Estimated by a model fitted to DFT

surrogate HSE06 predicts that Se interstitial in the 0 charge state in zinc-blende BAs has a migration energy of 1.7 eV.
estimated r2SCAN predicts that O-site S with an adjacent O vacancy, q = -2 in Sc2O3 (Ia-3) (bixbyite) has a migration enthalpy of 3.41 eV.
ML-estimated r2SCAN gives Al on Si moving with a neighbouring V_Si in C54 TiSi2 an activation energy for migration of 1.09 eV.
ML-estimated r2SCAN predicts that diffusing C interstitials in charge state +2 in ZnSe (F-43m) (zinc-blende) has a migration barrier of 0.79 eV.
surrogate r2SCAN predicts that interstitially diffusing Fe carrying total charge +3 in Cu2O (Pn-3m) (cuprite) has a rate-limiting migration barrier of 0.55 eV.
estimated HSE06 gives interstitial tungsten diffusion in Al2O3 (R-3c) (corundum, charge +3) a migration barrier of 3.55 eV.
surrogate HSE06 gives Se substituting S and migrating via a S vacancy [0] in zinc-blende ZnS a rate-limiting migration barrier of 2.79 eV.
ML-predicted r2SCAN gives Co on interstitial sites with charge +2 in Ga2O3 (C2/m) (β-phase) a diffusion barrier of 0.37 eV.
ML-predicted r2SCAN predicts that Ga migration by the vacancy mechanism in GeO2 (P42/mnm) (rutile, on Ge's site, paired with a vacancy of Ge, charge -5) has a migration barrier of 2.53 eV.
surrogate r2SCAN gives interstitially diffusing S carrying total charge 0 in CaF2 (fluorite-type) a diffusion barrier of 0.65 eV.
estimated r2SCAN predicts that interstitial Si atoms in the +2 charge state in TiO2 (P42/mnm) (rutile) has a migration enthalpy of 1.03 eV.
surrogate r2SCAN predicts that diffusing Zr interstitials, q = +4 in litharge-type SnO has a migration enthalpy of 1.36 eV.
ML-estimated HSE06 predicts that interstitial Cu, q = 0 in zinc-blende GaSb has a diffusion barrier of 0.26 eV.
surrogate r2SCAN predicts that migration of the vanadium interstitial in monoclinic ZrO2 (#14) (q=+5) has a migration barrier of 2.01 eV.
ML-r2SCAN predicts that the interstitial Ru atom, q = +3 in 4H-SiC has an energy barrier for diffusion (excluding formation) of 2.6 eV.
surrogate HSE06 gives P migration by the vacancy mechanism in In2O3 (Ia-3) (bixbyite, on In's site, paired with a vacancy of In, charge -1) an energy barrier for diffusion (excluding formation) of 2.72 eV.
estimated r2SCAN gives interstitial Sn in the 0 charge state in YOF (R-3m) (rhombohedral) an activation energy for migration of 1.43 eV.
ML-predicted HSE06 predicts that C migration by the interstitial mechanism in ZnTe (F-43m) (zinc-blende, charge 0) has a long-range migration barrier of 0.87 eV.
estimated HSE06 predicts that Sn_i carrying total charge +4 in rhombohedral LiTaO3 has a migration barrier of 2.52 eV.
ML-r2SCAN gives the 0 state of interstitial Ar in HfSiO4 (I41/amd) (zircon-type) a kinetic barrier to long-range diffusion of 0.18 eV.
ML-predicted r2SCAN predicts that the interstitial Ta atom in charge state +5 in BeO (wurtzite) has a diffusion barrier of 3.55 eV.
estimated HSE06 gives migration of interstitial Br in Ge (Fd-3m) (diamond-cubic, charge -1) a migration barrier of 1.24 eV.
estimated r2SCAN gives the -2 state of interstitial Si in HfO2 (polar orthorhombic) a rate-limiting migration barrier of 0.97 eV.
ML-estimated r2SCAN predicts that the interstitial Sc atom in charge state +3 in In0.5Ga0.5As, with In and Ga in alternate (001) planes (the real alloy is mostly random) has a hopping barrier for long-range diffusion of 1.25 eV.